Estimated by a model fitted to DFT

{"formula": "MoO2(100) (P42/mnm) on a Fe3Al2Si4(010) (Cmcm) substrate", "xc": "ML-r2SCAN+rVV10", "work of separation [J m⁻²]": 2.15}
{"formula": "Cu2CdGeTe4(001) (I-42m) on a BaTiO3(100) (P4mm) substrate", "xc": "ML-r2SCAN+rVV10", "work of separation [J m⁻²]": 0.5}